* GeBr2 in P-3m1, No. 164: ML-r2SCAN and r2SCAN+rVV10 electronic polarisability 12.2 Å³ per formula unit
* LiGeNbO5 in P21/c, No. 14: ML-r2SCAN electronic polarisability 11.1 Å³ per formula unit
* CaMg2S3 in P-3m1, No. 164: ML-r2SCAN electronic polarisability 15.9 Å³ per formula unit
* Ba2MgSeO6 in Fm-3m, No. 225: ML-r2SCAN electronic polarisability 14.5 Å³ per formula unit
* Lu8MnSn3O16 in Fd-3m: ML-PBEsol+U electronic polarisability 52.2 Å³ per formula unit
* CaSe2O5 in C2/c: ML-PBEsol+U electronic polarisability 13.3 Å³ per formula unit
* C12H10N2O in Pc, No. 7: ML-r2SCAN and r2SCAN+rVV10 electronic polarisability 22.4 Å³ per formula unit
* NaGaW2O8 in C2/c, No. 15: ML-HSE06 electronic polarisability 16.2 Å³ per formula unit
* CsBAsO4F in Cc, No. 9: ML-HSE06 electronic polarisability 9.5 Å³ per formula unit
* Ba4Ti3Cl2F18 in P63/mmc, No. 194: ML-HSE06 electronic polarisability 36.3 Å³ per formula unit
* RaCu2Cl3F3 in P21/m: ML-r2SCAN and HSE06 electronic polarisability 16.5 Å³ per formula unit
* SrNb2SiSe2S2 in C2, No. 5: ML-HSE06 electronic polarisability 30.9 Å³ per formula unit
* InLaTeO6 in P-31c, No. 163: ML-HSE06 electronic polarisability 14.4 Å³ per formula unit
* Ir2USeO8 in P21/c, No. 14: ML-HSE06 electronic polarisability 24.6 Å³ per formula unit
* ZnZrSb2O6 in P1, No. 1: ML-r2SCAN electronic polarisability 19.4 Å³ per formula unit
* BaZn4Se5 in Cc, No. 9: ML-HSE06 electronic polarisability 36.5 Å³ per formula unit
* InGaWO6 in P-31c, No. 163: ML-HSE06 electronic polarisability 13.2 Å³ per formula unit
* BaMg2Te2 in P-3m1, No. 164: ML-r2SCAN and r2SCAN+rVV10 electronic polarisability 26.1 Å³ per formula unit
* NiCoO(PO4) in C2/c, No. 15: ML-HSE06 electronic polarisability 10.5 Å³ per formula unit
* Zn3Ga10Ge3P16 in P-43n, No. 218: ML-r2SCAN and r2SCAN+rVV10 electronic polarisability 80 Å³ per formula unit
* Nb4Cd9Ge3Te8Se8 in Cmm2, No. 35: ML-r2SCAN and r2SCAN+rVV10 electronic polarisability 85 Å³ per formula unit
* NaDySe2 in R-3m, No. 166: ML-HSE06 electronic polarisability 14.1 Å³ per formula unit
* RbBPO4F in P1, No. 1: ML-HSE06 electronic polarisability 7.6 Å³ per formula unit
* NaCoO2 in C2/m, No. 12: ML-HSE06 electronic polarisability 4.66 Å³ per formula unit
* SnTePbF10 in Fdd2: ML-r2SCAN and HSE06 electronic polarisability 16.0 Å³ per formula unit
* KBPS4F in Cc, No. 9: ML-r2SCAN electronic polarisability 20.0 Å³ per formula unit
* Nd2Sn2O5S2 in I4/mmm: ML-r2SCAN electronic polarisability 26.4 Å³ per formula unit
* CdSbO3 in R-3, No. 148: ML-HSE06 electronic polarisability 9.4 Å³ per formula unit
* GeB3 in P-4m2, No. 115: ML-HSE06 electronic polarisability 7.1 Å³ per formula unit
* LiCuSe in P4/nmm, No. 129: ML-HSE06 electronic polarisability 8.1 Å³ per formula unit
* PdCu2F6 in P21/m, No. 11: ML-HSE06 electronic polarisability 10.2 Å³ per formula unit